Machine-learning estimates for real and hypothetical materials (not simulated directly)

We ran ML-HSE06 on N on O's site in PdSeO3 (C2/m) (remark: further charges may be stable) and found that its transition level ε(0/−1) measured from the VBM is 1.69 eV.